Properties predicted by machine learning for real and hypothetical materials (not calculations):

1:2 ordered perovskite Ba₃Ta₂MgO₉ by ML-r2SCAN+U -> vibrational free energy (200 K) 44 meV/atom
monoclinic Na₂RbMn(CN)₆ (P2₁/c, #14) by ML-r2SCAN -> vibrational free energy (200 K) 73 meV/atom